Estimated by a model fitted to DFT

## film of CdSe(111)A (F-43m) on MgTiO3(0001) (R-3)
ML-estimated r2SCAN+rVV10 results
work of separation: 0.6 J/m²